Predictions of a model fitted to DFT for real and hypothetical materials.

| formula | symmetry | case | method | remark | result |
|---|---|---|---|---|---|
| BaLa3Al2Ga4GePt4 | R3m | - | ML-DFT-r2SCAN | probably metallic, and in good metals electrons carry most of the heat | minimum lattice contribution to the thermal conductivity 0.531 W/m-K |
| Ag4GaIn7 intermetallic | P3_1 | - | ML-DFT-r2SCAN | - | volume 22.4 Å3/atom |
| SrCo3Si2 | P6/mmm | - | ML-DFT-r2SCAN | - | interband contribution to ε2 at 5 eV 6.98 |
| ScMn2CP | Cmcm | - | ML-DFT-r2SCAN | - | lowest plasmon energy 19.4 eV |
| ScPtFe2 intermetallic | Fm-3m | - | ML-DFT-r2SCAN | - | magnetic moment 1.354 Bohr magnetons per atom |
| EuGa5 intermetallic | P6/mmm | neutral Ga vacancy (V_Ga), Ga-rich | ML-DFT-r2SCAN | - | net magnetic moment change Δμ 0.08 μ_B |
| MgZn2Se3 (magnesium zinc selenide) | Cc | Co substituting for Mg (Co_Mg), in the growth that favours it most | ML-r2SCAN with HSE06 band edges | further charges may be stable | defect formation energy at the valence band maximum (q = 0) 0.13 eV |
| Ba2SbF | R-3m | - | ML-HSE06+D3 | - | ρ 5.44 g/cm3 |
| MnNb2O6 (manganese niobium oxide) | P4_2/mnm | - | ML-DFT-r2SCAN | - | E_coh per atom 6.45 eV per atom |
| Rb2CaPuO6 (rubidium calcium plutonium oxide) | Fm-3m | - | ML-DFT-r2SCAN | - | optical anisotropy Δn 0.009 |
| amorphous SiTeS (atomic ratio Si:Te:S = 28:66:6) | - | - | ML-r2SCAN+rVV10 | a learned potential made the glass | mean coordination number 2.6 |
| Ge8H5NO4 | Pna2_1 | - | ML-r2SCAN+rVV10 | - | volume 15.5 Å3/atom |
| FeIrAlB (iron iridium aluminum boride) | F-43m | - | ML-DFT-r2SCAN | - | E_coh per atom 5.79 eV per atom |
| AlZnInTe2Se2 | P21/m | - | ML-r2SCAN+rVV10 | - | C33 53 GPa |
| BaTi3Zn2O9 | P4mm | - | ML-DFT-r2SCAN | - | vibrational energy at 0 K 63.9 meV/atom |
| La6Sb2AsSe3 | C2/m | - | ML-r2SCAN+rVV10 | - | Debye characteristic temperature 260 K |